Predictions of a model fitted to DFT for known or invented materials (not simulated directly)

Calculations on Hf (0001) (P63/mmc) deposited on BaGeF6 (11-20) (R-3m) with ML-r2SCAN+rVV10 with HSE06 band edges (remark: this method failed a lab check) yield an n-type barrier height of 1.31 eV.
Calculations on the (100) surface plane of Pb5SeS4 (I4/m) (from the bulk band edges) with ML-r²SCAN yield an IP of 4.50 eV.